Output of a DFT surrogate for real and hypothetical materials (not simulated directly)

ML-r2SCAN meta-GGA gives neutral V_Sc in ScNiAs (space group F-43m, cubic) (Sc-rich limit) an E_form of 3.53 eV.

ML-r2SCAN meta-GGA predicts that the (130) surface of Ni5Rh6Zn (space group Immm, orthorhombic) has a WF of 4.76 eV.

ML-r2SCAN+rVV10 gives I4/mmm XeF2(110) on Pm-3m BaSnO3(100), fit 2 (remark: this method failed a lab check) a work of separation of 0.56 J/m².

ML-r2SCAN+rVV10 predicts that Si-Al-Zr-Ca-O-N glass (cation ratio Si:Al:Zr:Ca = 53:23:18:6, N/(N+O) = 0.5) (remark: a learned potential made the glass) has a tensile modulus of 153 GPa.

an ML model of a dielectric-dependent hybrid + SOC predicts that LaGaO3/NaSbO3 on CaTiO3(001) (remark: this method failed a lab check) has a barrier height for electrons going from LaGaO3 to NaSbO3 of -2.89 eV.

ML-r2SCAN meta-GGA predicts that HfZrTiZn3N6 (space group P-1, triclinic) has a m_h* of 0.76 m_0.

an ML model of the study of a defect (r2SCAN, against HSE06's band edges) gives H_i in ZnBeTe2 (space group Pna2_1, orthorhombic) (remark: further charges may be stable) a defect formation energy (DFE) with E_F at the center of the band gap, under defect-favoring growth conditions of 1.56 eV.

ML-r2SCAN+rVV10 with HSE06 band edges gives monolayer WSSe (S side down) on Zr(10-10) (remark: this method failed a lab check) an E_c − E_F at the interface of 0.83 eV.

ML-r2SCAN meta-GGA gives GaAs(100) contacted by ScGe a specific interfacial energy of -0.26 J/m².

ML-HSE06 hybrid DFT gives Al10Zn3Hg2Se20 (space group P212121) a predicted E_g of 2.50 eV.

ML-r2SCAN meta-GGA gives La4AuN (space group Im-3m, cubic) a plasma energy of 3.41 eV.

ML-DD-RSH-CAM with spin-orbit coupling predicts that MgPdTeO6 (space group P321) has a predicted E_g of 4.07 eV.

ML-HSE06 hybrid DFT predicts that CeMnPuO6 (space group P4_2nm, tetragonal) has a predicted E_g of 2.06 eV.

ML-r2SCAN meta-GGA gives the (0001) surface of Mg2SnP2O9 (space group R-3, rhombohedral) an E_vac − E_VBM of 7.11 eV.

an ML model of a dielectric-dependent hybrid + SOC predicts that BiScO3/CaSn0.25Ti0.75O3 on NaTaO3(001) (remark: this method failed a lab check) has a barrier height for electrons going from BiScO3 to CaSn0.25Ti0.75O3 of -0.52 eV.

ML-r2SCAN+rVV10 predicts that Ba4SrBi3O12 (space group C2/m, monoclinic) has a bulk modulus B of 106 GPa.

ML-r2SCAN+U predicts that Cs2Sn3CoF10 (space group P-1, triclinic) has an electron band mass of 5.2 m_0.

ML-r2SCAN with HSE06 band edges predicts that Y_i in Y6Ge4O17 (space group P2/c, monoclinic) (at the allowed chemical potentials that minimize its formation energy) (remark: further charges may be stable) has an energy of defect formation with the Fermi level at the gap centre of 2.85 eV.

ML-r2SCAN+rVV10 predicts that the SrN2O6(111)/CsPbF3(100) interface (remark: this method failed a lab check) has a work of separation of 0.28 J/m².

ML-r2SCAN meta-GGA gives the (010) surface of Pt3GaSi5 (space group Imm2, orthorhombic) a surface energy γ of 1.15 J/m².

ML-r2SCAN+rVV10 gives Im-3m Fe(110) on R-3m KPrO2(0001) (remark: this method failed a lab check) a work of separation of 0.41 J/m².

ML-r2SCAN meta-GGA predicts that Y4Rh2Ag (space group R-3m, rhombohedral) has a plasma energy of 3.97 eV.

ML-r2SCAN meta-GGA gives the (20-21) surface of LuTaP2 (space group P6_3/mmc, hexagonal) a WF of 3.72 eV.

ML-r2SCAN meta-GGA gives the (101) surface of MgIn2SnP4 (space group I-42m) a surface energy γ of 0.90 J/m².